Cd3Ni5SbAuO12 [P1] by ML-r2SCAN+U -> estimated least direct gap slope with log volume -1.59 eV
MnNi3Se6O18 [P21] by ML-r2SCAN -> estimated least direct gap slope with log volume 0.10 eV
Be3Mn4Ge3O12S [#218] by ML-r2SCAN -> estimated least direct gap slope with log volume -1.45 eV
Mg2MnAlS5 [#36] by ML-r2SCAN -> estimated least direct gap slope with log volume 1.41 eV
Tl2BeBr4 [#11] by ML-r2SCAN+rVV10 -> estimated least direct gap slope with log volume 2.34 eV
BaY2Hf4MoS14 [#2] by ML-r2SCAN+rVV10 -> estimated least direct gap slope with log volume 1.27 eV
K3CrF6 [#225] by ML-r2SCAN+U -> estimated least direct gap slope with log volume -1.48 eV
C10H12O2 [#2] by ML-r2SCAN+U -> estimated least direct gap slope with log volume 1.16 eV
CdGeSe [#31] by ML-r2SCAN+rVV10 -> estimated least direct gap slope with log volume -0.90 eV
potassium metagallate [#227] by ML-r2SCAN -> estimated least direct gap slope with log volume -4.61 eV
BiNb(PO4)2 [#11] by ML-r2SCAN -> estimated least direct gap slope with log volume 0.10 eV
CrFe4MoO10 [#15] by ML-r2SCAN+U+rVV10 -> estimated least direct gap slope with log volume 1.14 eV